# Estimates from a network trained on simulations

Cd solute in Al at 400 K
functional: ML-DFT (r2SCAN)
free energy of segregation to grain boundaries: -0.40 eV

H solute in Cu at 900 K
functional: ML-DFT (r2SCAN)
free energy of segregation to grain boundaries: -0.19 eV

Mo in Rh at 800 K
functional: ML-DFT (r2SCAN)
free energy of segregation to grain boundaries: -0.16 eV

In solute in Mo at 550 K
functional: ML-DFT (r2SCAN)
free energy of segregation to grain boundaries: -0.94 eV